Surrogate-model predictions

| Formula | Symmetry | System | Functional | Pair binding energy (> 0 is attractive) for Hf_W[-] + H_i[+] → (Hf_W–H_i)[0] [eV] |
|---|---|---|---|---|
| tungstenite (WS2) | P63/mmc | H-Hf pair (H_i–Hf_W) | ML-DFT-HSE06 | 1.02 |